{"formula": "ordered Sn0.25Si0.75O2", "sg": "Immm, no. 71", "case": "tin vacancy defect", "xc": "ML-r2SCAN with HSE06 band edges", "remark": "further charges may be stable", "transition level above valence band (+1/0) [eV]": 1.23}